# Surrogate-model predictions for real and hypothetical materials

[ML-r2SCAN+rVV10 with HSE06 band edges] orthorhombic SrSn(010) on top of rhombohedral RbLaO2(10-14) (remark: this method failed a lab check): electron barrier height = 0.9 eV
[ML-r²SCAN] trigonal V2BeAg2BaO8 (P-3), (11-20) surface plane, from the bulk band edges: VBM depth below vacuum = 6.7 eV
[ML-r2SCAN+rVV10 with HSE06 band edges] Fd-3m ZnAl2S4(100) on F-43m BeS(110): valence band offset Ev(ZnAl2S4) − Ev(BeS) = -0.4 eV
[ML-r2SCAN with HSE06 band edges] ScSi on GaN(0001) (remark: this method failed a lab check): electron barrier height = 0.5 eV
[an ML model of a learned potential] amorphous Ge0.8Sr0.2O1.494N0.204: mass density ρm = 3.9 g/cm³
[ML-r²SCAN] cubic PtBiSe (P213) (remark: without LO-TO splitting): highest optical phonon frequency at Γ = 170 cm⁻¹
[ML-r²SCAN] Al alloyed with S (T = 450 K): grain-boundary segregation free energy ΔG_seg = -1.1 eV
[ML-DD-RSH-CAM] orthorhombic CaRaO2 (Pnma), point defect Li_{Ca} (remark: further charges may be stable): charge-state transition level (+1/0) referenced to the VBM = 1.1 eV
[ML-HSE] KCa(CO3)F (P-6m2), (0001) surface, from the bulk band edges: VBM depth below vacuum = 6.0 eV
[an ML model of a dielectric-dependent hybrid+SOC] YAl0.25In0.75O3/PbHf0.5Ti0.5O3 on PbHfO3(001) (remark: this method failed a lab check): conduction band offset Ec(PbHf0.5Ti0.5O3) − Ec(YAl0.25In0.75O3) = -1.0 eV
[ML-r²SCAN] rhombohedral Ni9Sc2Sr (R-3m): plasma frequency ωp = 2.9 eV
[ML-r2SCAN+rVV10] Mg(10-10) contact to 1L-SnS2: ideal work of separation (unrelaxed) = 7.2 J/m2
[ML-r²SCAN] largely disordered BaZr/amorphous SiO2 interface (remark: a learned potential made the glass): work of separation W_sep without relaxation = 3.0 J/m2
[ML-r2SCAN+rVV10] orthorhombic In2CoCs2 (Imm2) (remark: without LO-TO splitting): highest optical phonon frequency at Γ = 229 cm⁻¹
[ML-r²SCAN] amorphous Mg0.54Si0.32Y0.14O1.191N0.132 (remark: a learned potential made the glass): predicted bandgap with tail states = 3.5 eV
[ML-r²SCAN] trigonal HfCaS3 (P-3m1): electronic part of the relative permittivity (εel) = 6.2